ZnxCd1−xSe (x = 0.375)–In0.125Al0.625Ga0.25Sb heterointerface, strained to GaSb (001); ML-HSE06 + SOC (remark: this method failed a lab check); valence band offset Ev(Zn0.375Cd0.625Se) − Ev(In0.125Al0.625Ga0.25Sb): -1.21 eV
rhombohedral ScKS2 (R-3m); ML-DFT-r2SCAN (remark: without LO-TO splitting); highest Γ-point phonon frequency: 331 1/cm